{"compound": "MgZn2Si9C10", "space_group": "Cmm2", "system": "(203) surface", "method": "ML-DFT-r2SCAN", "surface energy per unit area [J/m^2]": 2.4}